Estimates, from a fitted model

# ML-estimated band gap energy [electron volts]; ML-estimated highest phonon frequency [cm⁻¹]; ML-estimated atomic volume [Å³/atom]; ML-estimated high-frequency relative permittivity
KIn(IO3)4 = 4.17 800 16.20 3.76
indium copper selenide In1.1Cu1.5Se1.5 = 1.00 210 20.1 10.8
cesium copper niobium oxide Cs2CuNbO4 = 3.14 890 21.7 3.17
cesium gallium silver selenide Cs3Ga4AgSe8 = 2.14 290 31.2 4.71
manganese cobalt oxide MnCoO2 = 3.00 500 10.57 5.1
BaSiS3 [P31c, #159] = 4.09 610 25.8 4.51
Tl2InGaTe3.8Se0.2 = 0.92 220 31.1 11.1
BaTcO3 [Pnma] = 1.14 660 13.33 6.7
thallium cerium dysprosium sulfide TlCe0.98Dy0.02S2 = 1.88 260 27.8 6.3
Bi2Te4Pd [R-3m, #166] = 0.08 150 30.1 30.4
lead niobium vanadium oxide PbNb2V2O11 = 1.99 990 14.39 5.1
InPtO3 = 1.38 660 11.76 7.0
HgCIO3F3 = 3.70 1400 15.69 3.07
OsSeO = 0.99 510 13.96 14.2
SmEu3Al6In3S18 = 2.29 470 23.1 4.91
barium chromium silver sulfide BaCr3AgS6 = 1.24 390 19.71 8.0
TaAgTe2O7 [Cmcm, #63] = 3.41 900 14.36 4.78
FeH2C1.96Be0.04N4 = 3.27 3300 10.96 3.66
SiSbTe2.6O0.4 = 0.78 660 29.7 15.6
NiH12Br2O6 [C2/m, #12] = 4.33 3500 10.39 2.63
SiTe1.92S0.08 [P21/c, #14] = 1.48 470 33.2 7.3
Cs2SeI3Cl3 = 1.82 270 36.6 4.75
Eu0.95Ba0.05ZrS3 = 1.13 360 22.6 8.4
VAgP2O6 [P2/c, #13] = 2.08 1200 12.17 3.31
rubidium aluminum telluride RbAlTe2 = 2.61 350 36.0 4.98
nickel indium telluride NiIn2Te4 = 0.61 210 30.3 11.9
N0.05C0.95 = 1.81 1800 9.03 6.0
ZnAgAsS4 = 2.11 410 21.6 6.3
TlBiTe2.1S0.9 = 0.32 230 31.4 18.5
KBiTe2 = 0.58 130 36.3 12.2
Br3CH5P2Sn = 2.61 2600 19.23 3.93
rubidium potassium indium sulfide RbKIn8S13 = 2.26 360 24.2 5.8